Machine-learning estimates, not calculations

According to ML-predicted r2SCAN+rVV10, R-3c LaCuO3(11-20) on C2/m Pt3Si(10-1) has a separation work of 2.56 J/m^2.
According to ML-predicted r2SCAN+rVV10, Ag2BaSnS4(100) with a PtGe(101) overlayer (remark: this method failed a lab check: work of separation) has a separation work of 1.03 J/m^2.
At the ML-predicted r2SCAN+rVV10 level, I4/m Hf5Te4(100) on I4/mcm Mo2B(101) shows a separation work of 2.15 J/m^2.
According to ML-predicted r2SCAN+rVV10, LaYO3(100) with a RbTmS2(10-14) overlayer has a separation work of 1 J/m^2.
According to ML-predicted r2SCAN+rVV10, I4/mmm Pa(101) on Fm-3m Co(111) has a separation work of 5.08 J/m^2.
According to ML-predicted r2SCAN+rVV10, CrSb(0001) with an Al(111) overlayer has a separation work of 2.16 J/m^2.
At the ML-predicted r2SCAN+rVV10 level, C2/m TiO(201) on Cmc21 BaZnF4(010) (remark: this method failed a lab check: work of separation) shows a separation work of 1.09 J/m^2.
According to ML-predicted r2SCAN+rVV10, Be(0001) with a Ni3C(01-12) overlayer has a separation work of 4.07 J/m^2.
According to ML-predicted r2SCAN+rVV10, Gd2BiO2(001) with a NbIr3(111) overlayer has a separation work of 3.41 J/m^2.
At the ML-predicted r2SCAN+rVV10 level, Mo2B(101) with a Ni2In3(0001) overlayer shows a separation work of 3 J/m^2.
According to ML-predicted r2SCAN+rVV10, Nb(110) on rhenium trioxide-structured ReO3(110) (remark: this method has passed no lab check, and failed one on pairs that react) has an ideal work of separation (W_sep) of 3.38 J/m^2.
According to ML-predicted r2SCAN+rVV10, ZnSe(110) with a BaNiO3(11-20) overlayer has a separation work of 0.54 J/m^2.
At the ML-predicted r2SCAN+rVV10 level, Po(100) with a Cu(100) overlayer shows a separation work of 1.53 J/m^2.
According to ML-predicted r2SCAN+rVV10, Y2Ti2O7(100) with a Cu3Au(100) overlayer (remark: this method failed a lab check: work of separation) has a separation work of 0.99 J/m^2.
According to ML-predicted r2SCAN+rVV10, OsSi(100) with a MgSc2S4(100) overlayer has a separation work of 1.47 J/m^2.
At the ML-predicted r2SCAN+rVV10 level, Cs2P3(001) with a Sr2Si(100) overlayer shows a separation work of 0.43 J/m^2.
At the ML-predicted r2SCAN+rVV10 level, CuBr(100) with a SnO(001) overlayer shows a separation work of 0.63 J/m^2.
At the ML-predicted r2SCAN+rVV10 level, Fe(110) with a tetragonal YSi2(103) overlayer shows a separation work of 3.47 J/m^2.
According to ML-predicted r2SCAN+rVV10, Hf(0001) on O-ended PdCoO2(0001) (delafossite structure) (remark: this method has passed no lab check, and failed one on pairs that react) has an ideal work of separation (W_sep) of 6.1 J/m^2.
At the ML-predicted r2SCAN+rVV10 level, PtGeSe(010) with a VN(100) overlayer (remark: this method failed a lab check: work of separation) shows a separation work of 1.31 J/m^2.
According to ML-predicted r2SCAN+rVV10, tetragonal MoO2(100) with a Ti5Se4(100) overlayer has a separation work of 1.83 J/m^2.
According to ML-predicted r2SCAN+rVV10, TbAs(100) with a Hf3Al3C5(0001) overlayer has a separation work of 1.79 J/m^2.
At the ML-predicted r2SCAN+rVV10 level, CuAlSe2(110) with a ScAuSn(110) overlayer shows a separation work of 1.11 J/m^2.
At the ML-predicted r2SCAN+rVV10 level, SrNbO3(010) with a Ti3AlN(100) overlayer shows a separation work of 3.8 J/m^2.
At the ML-predicted r2SCAN+rVV10 level, VTc(110) with a LaRh(010) overlayer shows a separation work of 3.01 J/m^2.
According to ML-predicted r2SCAN+rVV10, PtCoO2(01-12) with an Y2C(0001) overlayer has a separation work of 3.99 J/m^2.
At the ML-predicted r2SCAN+rVV10 level, 1T'-MoTe2(001) with a LaRh2(111) overlayer shows a separation work of 1.52 J/m^2.
At the ML-predicted r2SCAN+rVV10 level, LaMg3(111) with a PrCd(111) overlayer shows a separation work of 2.21 J/m^2.
At the ML-predicted r2SCAN+rVV10 level, CaMg2N2(10-11) with a Ti9Se2(010) overlayer (remark: this method failed a lab check: work of separation) shows a separation work of 1.65 J/m^2.
At the ML-predicted r2SCAN+rVV10 level, ZnCN2(100) with a Cr3C2(001) overlayer (remark: this method failed a lab check: work of separation) shows a separation work of 1.47 J/m^2.
At the ML-predicted r2SCAN+rVV10 level, BaO2(001) with an InPO4(011) overlayer shows a separation work of 0.64 J/m^2.
According to ML-predicted r2SCAN+rVV10, hexagonal CdSe(10-10) with a NdCuS2(001) overlayer has a separation work of 0.64 J/m^2.